Approximate values from a learned model

When SnSr2LaPt in P4/mmm is calculated with ML-r²SCAN, the ε2 at 0.75 eV excluding the intraband (Drude) term is 11.7. When Zr4Nb2W3C3 in C2/c is calculated with ML-r²SCAN, the worst-axis ρ0λ is 28.8 ×10⁻¹⁶ Ω m². When tetragonal uranium iron silicide UFeSi2 in P4/nmm, #129 is calculated with ML-r²SCAN, the maximum local magnetic moment is 2.45 μ_B. When tetragonal yttrium hafnium silicide YHfSi in P4/nmm, #129 is calculated with ML-r²SCAN, the ΘD is 318 K. When tetragonal AsMg3NiPd3Se2 in P4/mmm, #123 is calculated with ML-r²SCAN, the min. plasma freq. is 2.52 eV. We ran ML-r²SCAN on HfPd7As2 in I4/mmm and found that its ε2 at 3 eV excluding the intraband (Drude) term is 13.8. When YRh5 on top of Si(110), with Bi segregation is calculated with ML-r2SCAN with HSE06 band edges (remark: this method failed a lab check), the p-type Schottky barrier is 0.60 eV. When cubic V-Mo-Ir-Zn compound VMoIrZn in F-43m, #216 is calculated with ML-r²SCAN, the absorption cross section per unit volume of a small sphere in water from 700 to 1350 nm is 2.77 μm²/μm³. We ran ML-r²SCAN on ErMgRh in Imma and found that its theoretical density is 8.31 g/cm^3. We ran ML-r²SCAN on triclinic BeCu2Ge4Ni9S19 in P-1, #2 and found that its vibrational free energy at 200 K is 30.0 meV/atom. When rhombohedral Sr-Ni-Cu-In compound SrNiCuIn in R3m, #160 is calculated with ML-r²SCAN, the electronic DOS at the Fermi energy is 0.569 per eV per atom. When trigonal Be2In2PdSmTm in P-3, #147 is calculated with ML-r²SCAN, the theoretical density is 8.18 g/cm^3.